RaAg2S2 (P-3m1); ML-HSE06 hybrid DFT; estimated minimum direct band gap 1.81 eV
Sn2Se2(TeSe3) (P-1); ML-r²SCAN+U+rVV10; estimated minimum direct band gap 0.73 eV
Sr2TaGa3N6 (P63/m); ML-HSE06 hybrid DFT; estimated minimum direct band gap 3.20 eV
TeS (P3121); ML-HSE06 hybrid DFT; estimated minimum direct band gap 1.60 eV
Y9V2CrH18 (R-3); ML-r²SCAN+U; estimated minimum direct band gap 0.80 eV
Ra2Li6Cr6SO22 (P-1); ML-r²SCAN+rVV10; estimated minimum direct band gap 2.27 eV
CsK2Li3Ca3Br12 (Imma); ML-HSE06 hybrid DFT; estimated minimum direct band gap 5.67 eV
Rb3BaMg2H9 (P-3m1); ML-HSE06 hybrid DFT; estimated minimum direct band gap 4.04 eV
C24H20ZnN10O6 (P-1); ML-r²SCAN+rVV10; estimated minimum direct band gap 2.71 eV
C12H16MnN2O8 (P-1); ML-HSE06 hybrid DFT; estimated minimum direct band gap 3.25 eV
BaCdAsH (R-3m); ML-HSE06 hybrid DFT; estimated minimum direct band gap 1.58 eV
Y3VO6 (R-3); ML-r²SCAN+U; estimated minimum direct band gap 1.53 eV